Source of all values: a machine-learned model estimating the named method's output, not calculations or measurements. Some random noise has been added.

The surrogate HSE06 value of the binding energy of the complex for neutral pair from neutral constituents (positive if bound) for B on the Si site adjacent to Li on the Zr site in zircon (ZrSiO$_4$) is 1.34 eV.
The dopant segregation energy (best interface site relative to the semiconductor interior, negative if the interface is preferred) for a single Ni interstitial at the a-Hf0.5Zr0.5O1.45N0.36/Si(100) interface (remark: an idealized interface; a learned potential made the glass), according to surrogate r2SCAN, is -0.2 eV.
The surrogate r2SCAN number for the interface segregation energy of the O interstitial at the boundary between Si(111) and a film of LaGe (remark: an idealized interface) is -1.2 eV.
Going by surrogate HSE06, the binding energy of the complex (neutral defects, positive if bound) for a Fe–N defect pair (Fe_i–N_i) in zinc-blende Si0.5Ge0.5 (ordered arrangement of the alloy atoms) should be 1.28 eV.
If surrogate r2SCAN is used for one Ta atom in an interstitial position at the buried interface of WSi2-covered Si(100) (remark: an idealized interface), the resulting segregation energy per atom (most stable interface position minus a position inside the semiconductor) is -2.7 eV.
Result for N on Ge's site next to interstitial Li in diamond-cubic Ge (Fd-3m), surrogate HSE06 level, association energy for neutral pair from neutral constituents (> 0 is attractive): 1.2 eV.
With surrogate r2SCAN, the interface segregation energy (lowest-energy interface site minus semiconductor bulk site) for one Nb atom in an interstitial position at the interface of Ge(100) with an overlayer of ErSi (remark: an idealized interface) is about -1.73 eV.
Applied to the nickel-zirconium pair (Ni_Y–Zr_Y) in cubic Y2O3 (Ia-3), surrogate HSE06 gives the binding energy (positive = bound) for neutral defects as 1.3 eV.
The entry for a Br-on-As substitution neighboring an Au-on-Ga substitution in CuAu-type GaInAs2 (ordered alloy) records the surrogate HSE06 pair binding energy for neutral pair from neutral constituents (positive means attraction) as 1.6 eV.
Density functional theory with surrogate HSE06 puts the binding energy (neutral defects, isolated defects minus complex) for interstitial H next to interstitial Hf in zinc-blende InP (F-43m) at 1.7 eV.
For reference, the surrogate HSE06 E_b for neutral pair from neutral constituents (positive = bound) for the selenium–titanium complex (Se_C–Ti_Si) in zincblende silicon carbide is 1.21 eV.
